Formula & Symmetry & Case & Functional & Remark & Result \\
\hline
50.3SiO$_2$·38SrO·11.7Sc$_2$O$_3$ glass & - & - & an ML model of a learned potential & - & mass density 3.46 g/cc \\
Ga$_{26}$Te$_{24}$Se$_{50}$ glass & - & - & ML-r²SCAN+rVV10 & a learned potential made the glass & energy of formation from the elements -0.33 eV/atom \\
Si$_{29}$Te$_{71}$ glass & - & - & ML-r²SCAN+D3 & a learned potential made the glass & form. energy 0.02 eV/atom \\
aluminum yttrium hafnium nitride Al$_3$Y$_2$Hf$_5$N$_{10}$ & #160 & - & ML-r2SCAN meta-GGA & - & modulus of elasticity in shear 145 GPa \\
Ca$_6$Hf$_6$In$_6$Cu$_8$Ni$_{19}$Pd$_3$ & #115 & - & ML-r2SCAN meta-GGA & - & modulus of elasticity in shear 48.2 GPa \\
Cu$_2$CdGeTe$_4$ & #7 & temperature: 300 & ML-r2SCAN meta-GGA & - & directionally averaged lattice thermal conductivity κ$_l$ at 300 K for a monoisotopic composition (Peierls–Boltzmann equation, r2SCAN) 4.1 W/mK \\
Si$_{0.72}$Al$_{0.25}$Sr$_{0.03}$O$_{1.274}$N$_{0.381}$ glass & - & - & an ML model of a learned potential & - & mass density 2.64 g/cc \\
intermetallic Sc$_3$ZrCo$_8$ & #156 & - & ML-r2SCAN meta-GGA & - & modulus of elasticity in shear 42.5 GPa \\